Estimates, from a fitted model

# ML-estimated volume per atom [Å³ per atom]; ML-estimated coefficient of thermal expansion [10⁻⁶ K⁻¹]; ML-estimated bulk modulus [GPa]; ML-estimated melting temperature T_m [K]; ML-estimated ΔH_f [eV/atom]
La4Ti5Si4O22: 12.13 9.1 140 1916 -3.42
SmGaTeS6: 23.8 14.2 39 1072 -0.93
Sr2YbFe3O8: 12.36 10.7 130 1848 -2.55
NdAlAg2: 20.7 16.4 77 1274 -0.38
NaV3S2O12 (#173): 12.21 15.4 51 1068 -2.09
BaAl2Sb2: 30.2 12.5 44 1357 -0.61
Al6Fe2PdO8: 10.26 7.2 190 1890 -2.68
La2MgTe3O10: 15.30 13.0 65 1390 -2.29
HfCo3 (#221): 12.89 10.7 180 1679 -0.30
CdAuSe2O7: 14.54 15.3 45 829 -0.81
Cs2SnI3.6Br2.4: 41.1 39.9 11 746 -1.22
Cd2GeP2: 21.7 11.2 62 983 -0.18
RbFe3H12N2 (#14): 9.99 24.2 22 596 -0.18
CoC2(ON)2: 13.04 13.1 37 788 -0.49
KNdSe2O8: 14.59 17.6 54 1139 -1.81
KH6NO6 (#63): 10.30 33.6 18 420 -0.90